Neural-network predictions for known or invented materials:

Sc3YTe2 in #12 | ML-r²SCAN+rVV10 | ΔHf -0.94 eV/atom
melt-quenched amorphous B–Te–O (22.6 at.% B, 14.5 at.% Te and 62.9 at.% O) | ML-r²SCAN+rVV10 (remark: a learned potential made the glass) | per-atom formation energy -1.86 eV/atom
Bi2O3 in #206, O vacancy hopping, ion charge: -2, path: the easiest | ML-HSE06 on a learned potential's paths | Em 0.64 eV
Sc2Ba3O5S in #123, O vacancy hopping, ion charge: -2, path: the easiest | ML-r²SCAN on a learned potential's paths | Em 0.62 eV